{"compound": "La₅ON₄", "space_group": "I4/m", "method": "ML-r2SCAN+rVV10", "33 component of the elastic stiffness tensor in Voigt notation [GPa]": 241}
{"compound": "Zr₅Ru₆Au", "space_group": "Immm", "method": "ML-DFT (r2SCAN)", "33 component of the elastic stiffness tensor in Voigt notation [GPa]": 311}
{"compound": "Mn₂Ti₃Se₈", "space_group": "C2/m", "method": "ML-DFT (r2SCAN)", "33 component of the elastic stiffness tensor in Voigt notation [GPa]": 96}
{"compound": "Ti6ZnSe2", "space_group": "P-62m", "method": "ML-DFT (r2SCAN)", "33 component of the elastic stiffness tensor in Voigt notation [GPa]": 205}
{"compound": "HfVP₄", "space_group": "C2/m", "method": "ML-r2SCAN+rVV10", "33 component of the elastic stiffness tensor in Voigt notation [GPa]": 283}
{"compound": "TiCuAu", "space_group": "I4mm", "method": "ML-DFT (r2SCAN)", "33 component of the elastic stiffness tensor in Voigt notation [GPa]": 246}
{"compound": "V₃Cr₂Ru", "space_group": "P4/mmm", "method": "ML-DFT (r2SCAN)", "33 component of the elastic stiffness tensor in Voigt notation [GPa]": 358}
{"compound": "V₄Cr₁₂Co₄Mo", "space_group": "P4/mmm", "method": "ML-DFT (r2SCAN)", "33 component of the elastic stiffness tensor in Voigt notation [GPa]": 297}
{"compound": "TaRh₂", "space_group": "Cmmm", "method": "ML-DFT (r2SCAN)", "33 component of the elastic stiffness tensor in Voigt notation [GPa]": 392}
{"compound": "PdAgAu₆", "space_group": "P4/mmm", "method": "ML-DFT (r2SCAN)", "33 component of the elastic stiffness tensor in Voigt notation [GPa]": 172}
{"compound": "HfTh₃N", "space_group": "Pmn2₁", "method": "ML-DFT (r2SCAN)", "33 component of the elastic stiffness tensor in Voigt notation [GPa]": 150}
{"compound": "Fe₇Al", "space_group": "I4/mmm", "method": "ML-DFT (r2SCAN)", "33 component of the elastic stiffness tensor in Voigt notation [GPa]": 220}
{"compound": "Co₄RuCa₂Sb", "space_group": "P-6m2", "method": "ML-DFT (r2SCAN)", "33 component of the elastic stiffness tensor in Voigt notation [GPa]": 110}
{"compound": "SrB₂S₄", "space_group": "Cc", "method": "ML-DFT (r2SCAN)", "33 component of the elastic stiffness tensor in Voigt notation [GPa]": 76}
{"compound": "CaSn₂", "space_group": "P6/mmm", "method": "ML-DFT (r2SCAN)", "33 component of the elastic stiffness tensor in Voigt notation [GPa]": 48}
{"compound": "Ca2ZrTiSb4", "space_group": "P2/m", "method": "ML-DFT (r2SCAN)", "33 component of the elastic stiffness tensor in Voigt notation [GPa]": 90}
{"compound": "La₈GeBi₃Te₄", "space_group": "R-3m", "method": "ML-r2SCAN+rVV10", "33 component of the elastic stiffness tensor in Voigt notation [GPa]": 81}
{"compound": "Ba₃Sc₂IrO₉", "space_group": "R-3m", "method": "ML-DFT (r2SCAN)", "33 component of the elastic stiffness tensor in Voigt notation [GPa]": 252}
{"compound": "NiRh3Nb4", "space_group": "P4/mmm", "method": "ML-DFT (r2SCAN)", "33 component of the elastic stiffness tensor in Voigt notation [GPa]": 357}
{"compound": "Ti₂Zn₃Ge₄Mo₃N₄", "space_group": "Pm", "method": "ML-DFT (r2SCAN)", "33 component of the elastic stiffness tensor in Voigt notation [GPa]": 291}
{"compound": "ZrSc₄V₁₁C₁₅", "space_group": "I4mm", "method": "ML-DFT (r2SCAN)", "33 component of the elastic stiffness tensor in Voigt notation [GPa]": 483}
{"compound": "Nd₂As₄O₉", "space_group": "P-1", "method": "ML-DFT (r2SCAN)", "33 component of the elastic stiffness tensor in Voigt notation [GPa]": 75}
{"compound": "Ni₁₇SbTe₂S₂₄", "space_group": "Pmm2", "method": "ML-DFT (r2SCAN)", "33 component of the elastic stiffness tensor in Voigt notation [GPa]": 130}
{"compound": "HfPd₈", "space_group": "C2/m", "method": "ML-DFT (r2SCAN)", "33 component of the elastic stiffness tensor in Voigt notation [GPa]": 250}
{"compound": "Ba₁₄Si₁₉", "space_group": "R-3c", "method": "ML-DFT (r2SCAN)", "33 component of the elastic stiffness tensor in Voigt notation [GPa]": 75}
{"compound": "Bi3AuO6", "space_group": "P2/m", "method": "ML-DFT (r2SCAN)", "33 component of the elastic stiffness tensor in Voigt notation [GPa]": 137}
{"compound": "Hf₇ZrTe₁₄P₂", "space_group": "Pbam", "method": "ML-r2SCAN+rVV10", "33 component of the elastic stiffness tensor in Voigt notation [GPa]": 67}
{"compound": "Ba₃ScU₂O₉", "space_group": "P2₁2₁2", "method": "ML-r2SCAN+U", "33 component of the elastic stiffness tensor in Voigt notation [GPa]": 212}
{"compound": "Cr₂Cu₃AgSe₈", "space_group": "P-1", "method": "ML-DFT (r2SCAN)", "33 component of the elastic stiffness tensor in Voigt notation [GPa]": 53}
{"compound": "Sr₂RhGa₃", "space_group": "P6₃/mmc", "method": "ML-DFT (r2SCAN)", "33 component of the elastic stiffness tensor in Voigt notation [GPa]": 127}
{"compound": "Fr₂BaNb₂O₇", "space_group": "C2/m", "method": "ML-DFT (r2SCAN)", "33 component of the elastic stiffness tensor in Voigt notation [GPa]": 72}
{"compound": "Ti₆Sb₂OV₃", "space_group": "C2/m", "method": "ML-DFT (r2SCAN)", "33 component of the elastic stiffness tensor in Voigt notation [GPa]": 223}